At the ML-r2SCAN meta-GGA level, Hf5Si3/c-BN (110) shows a γ_int of 3.16 J m⁻².